crystal	method	remark	electron barrier [eV]
ScRu/6H-SiC(0001) contact	ML-r²SCAN with HSE06 band edges	this method failed a lab check	1.02
Nb3Sb on Ga2AsP(001)	ML-r²SCAN with HSE06 band edges	this method failed a lab check	1.01
Lu₅Si₃/Si(111) contact, with interfacial Te	ML-r²SCAN with HSE06 band edges	this method failed a lab check	0.24
YPt₃/AlGaAs₂(110) contact	ML-r²SCAN with HSE06 band edges	this method failed a lab check	0.95
TiAl on AlN(0001)	ML-r²SCAN with HSE06 band edges	this method failed a lab check	2.97
Lu/6H-SiC(0001) contact	ML-r²SCAN with HSE06 band edges	this method failed a lab check	1.07
Ag3Sb on Si(111), with segregated Er	ML-r²SCAN with HSE06 band edges	this method failed a lab check; 4f levels left out	0.41
Zr₃Si₂/4H-SiC(0001) contact	ML-r²SCAN with HSE06 band edges	this method failed a lab check	0.97